# Surrogate-model predictions for real and hypothetical materials (not simulated directly)

ML-HSE06+SOC predicts that the ZnCdSe (68.75% Zn)/Hg₀.₁₈₇₅Zn₀.₅₆₂₅Mg₀.₂₅Se heterojunction grown on In₀.₁₂₅Al₀.₈₇₅Sb(001) (remark: this method failed a lab check) has a ΔEc (second layer relative to the first layer) of -0.03 eV.
ML-HSE06+SOC gives the SiGe (46.875% Ge)/Sn heterojunction grown on Si(110) (remark: this method failed a lab check) a ΔEc (second layer relative to the first layer) of -0.28 eV.
ML-HSE06+SOC gives the SiGe (28.125% Ge)/SiGe (87.5% Ge) heterojunction grown on Ge(001) (remark: this method failed a lab check) a ΔEc (second layer relative to the first layer) of 0.57 eV.
ML-HSE06+SOC gives the ZnMgSe (25% Zn)/Ge heterojunction grown on InP(001) (remark: this method failed a lab check) a ΔEc (second layer relative to the first layer) of -0.63 eV.
ML-HSE06+SOC gives Hg0.5625Zn0.4375S0.9375Te0.0625/In0.125Al0.375Ga0.5As0.8125P0.1875 on In0.125Ga0.875As(001) (remark: this method failed a lab check) a ΔEc (second layer relative to the first layer) of 1.14 eV.
ML-HSE06+SOC predicts that the Al₀.₂₅Ga₀.₇₅As₀.₆₈₇₅Sb₀.₃₁₂₅/InGaAs (12.5% In) heterojunction grown on InP(001) (remark: this method failed a lab check) has a ΔEc (second layer relative to the first layer) of -0.43 eV.
ML-HSE06+SOC predicts that the HgZnS (31.25% Hg)/AlGaSb (6.25% Al) heterojunction grown on In₀.₃₇₅Al₀.₆₂₅As(001) (remark: this method failed a lab check) has a ΔEc (second layer relative to the first layer) of 0.70 eV.
ML-HSE06+SOC gives the Cd₀.₄₃₇₅Mg₀.₅₆₂₅S₀.₈₁₂₅Te₀.₁₈₇₅/GaPSb (75% Sb) heterojunction grown on InP(001) (remark: this method failed a lab check) a ΔEc (second layer relative to the first layer) of 0.17 eV.
ML-HSE06+SOC predicts that the Al₀.₁₂₅Ga₀.₈₇₅As₀.₃₇₅Sb₀.₆₂₅/In₀.₈₁₂₅Al₀.₁₈₇₅As₀.₁₂₅P₀.₈₇₅ heterojunction grown on In₀.₈₇₅Al₀.₁₂₅As(001) (remark: this method failed a lab check) has a ΔEc (second layer relative to the first layer) of -0.04 eV.
ML-HSE06+SOC gives the AlAsP (37.5% P)/Al₀.₂₅Ga₀.₇₅As₀.₅P₀.₅ heterojunction grown on AlAs(001) (remark: this method failed a lab check) a ΔEc (second layer relative to the first layer) of 0.29 eV.
ML-HSE06+SOC gives In0.3125Al0.25Ga0.4375P/GaAs0.1875Sb0.8125 on GaAs(001) (remark: this method failed a lab check) a ΔEc (second layer relative to the first layer) of -0.03 eV.
ML-HSE06+SOC gives the AlAsSb (62.5% Sb)/InAlP (56.25% In) heterojunction grown on InP(001) (remark: this method failed a lab check) a ΔEc (second layer relative to the first layer) of -0.22 eV.
ML-HSE06+SOC gives AlAs/Zn0.25Cd0.4375Mg0.3125Se on In0.25Al0.75As(001) (remark: this method failed a lab check) a ΔEc (second layer relative to the first layer) of -0.46 eV.
ML-HSE06+SOC gives In0.75Ga0.25As/GaAs0.375Sb0.625 on In0.25Al0.75As(001) (remark: this method failed a lab check) a ΔEc (second layer relative to the first layer) of 0.73 eV.
ML-HSE06+SOC gives the MgS₀.₇₅Se₀.₁₂₅Te₀.₁₂₅/InAlP (62.5% In) heterojunction grown on In₀.₄₃₇₅Ga₀.₅₆₂₅P(001) (remark: this method failed a lab check) a ΔEc (second layer relative to the first layer) of -0.14 eV.
ML-HSE06+SOC predicts that the ZnSTe (37.5% Te)/ZnSTe (68.75% Te) heterojunction grown on GaAs(001) (remark: this method failed a lab check) has a ΔEc (second layer relative to the first layer) of 0.14 eV.
ML-HSE06+SOC predicts that the InSb/In₀.₅Al₀.₂₅Ga₀.₂₅Sb heterojunction grown on InSb(001) (remark: this method failed a lab check) has a ΔEc (second layer relative to the first layer) of 0.18 eV.
ML-HSE06+SOC gives the In₀.₁₈₇₅Al₀.₇₅Ga₀.₀₆₂₅As₀.₁₈₇₅P₀.₈₁₂₅/GaAs heterojunction grown on GaAs(001) (remark: this method failed a lab check) a ΔEc (second layer relative to the first layer) of 0.06 eV.
ML-HSE06+SOC gives the HgMgSe (6.25% Hg)/GaSb heterojunction grown on InP(001) (remark: this method failed a lab check) a ΔEc (second layer relative to the first layer) of 0.12 eV.
ML-HSE06+SOC gives the In₀.₁₂₅Al₀.₃₁₂₅Ga₀.₅₆₂₅N/GaN heterojunction grown on In₀.₂₅Al₀.₁₂₅Ga₀.₆₂₅N(10−10) (remark: this method failed a lab check) a ΔEc (second layer relative to the first layer) of -0.04 eV.
ML-HSE06+SOC predicts that InAs0.875P0.125/ZnS0.0625Te0.9375 on Zn0.125Cd0.875Se(001) (remark: this method failed a lab check) has a ΔEc (second layer relative to the first layer) of 1.41 eV.
ML-HSE06+SOC gives the InAlP (6.25% In)/GaAs heterojunction grown on Ge(001) (remark: this method failed a lab check) a ΔEc (second layer relative to the first layer) of 0.28 eV.
ML-HSE06+SOC predicts that the Si/InAlAs (12.5% In) heterojunction grown on GaAs(001) (remark: this method failed a lab check) has a ΔEc (second layer relative to the first layer) of 0.68 eV.
ML-HSE06+SOC gives the InAs/In₀.₀₆₂₅Al₀.₉₃₇₅P₀.₀₆₂₅Sb₀.₉₃₇₅ heterojunction grown on InAs(001) (remark: this method failed a lab check) a ΔEc (second layer relative to the first layer) of 1.35 eV.